ML-r²SCAN+rVV10 with HSE06 band edges gives Tl (0001) on NaCl (001) an n-type Schottky barrier height of 2.48 eV.

ML-r²SCAN with HSE06 band edges predicts that Cs_Ba in BaAgSeF (P4/nmm) (remark: further charges may be stable) has a transition level ε(0/-1) measured from the VBM of 0.06 eV.

ML-r²SCAN+rVV10 gives a-Te0.51Ga0.38Ge0.11 (remark: a learned potential made the glass) a mass density of 5.37 g cm⁻³.

an ML model of the study of adsorption in HSE06 (starting from r²SCAN+rVV10's structures) predicts that Nb5Al6Cu2Sn3Pt2 (100) (P4/mmm) has a ΔE_ads(CO) at the HSE06 level of -2.06 eV.